Estimates, from a fitted model

For each compound: ML-estimated thermal conductivity [W/mK]; ML-estimated elastic modulus [gigapascals]; ML-estimated volume per atom [Å³]; ML-estimated Debye temperature θ_D [K]
Ba2Tl3F7 is 0.90 32.6 20.6 170
Rb3YS3 is 1.10 28.5 32.9 196
LiY0.1Lu0.9F4 is 4.04 91 11.63 363
TbAgHg2Se4 is 0.495 44.9 25.7 156
Sr5VN5 is 2.12 86 18.46 325
FeCd2Sb2 [No. 164] is 1.61 61 24.1 187
Ho1.98Cu0.02O3 is 8.2 177 14.76 392
FeAu2 is 34.8 115 15.63 211
Zr2Bi2S2O5 is 1.70 122 16.15 313
Ba2NaTeN6 is 1.62 55 18.96 256
Ca3GaAs3 is 1.81 75 24.7 304
CaBaGeO4 is 2.35 110 15.17 395
DyY15O24 [C2] is 7.3 175 14.91 480
Al0.1In0.9As is 7.8 73 27.3 250
CsBaTbSe3 is 1.13 47.4 33.9 184
K7Eu3TaIn2P8 is 1.36 39.2 29.3 214